Crystal & Symmetry & Case & Functional & Surface energy [J/m2] \\
\hline
Y4Pt3Ga & Pmm2 & (100) surface & ML-r²SCAN & 1.20 \\
Mn$_2$CoB$_2$ & P4/mbm, No. 127 & (100) facet & ML-r²SCAN & 2.93 \\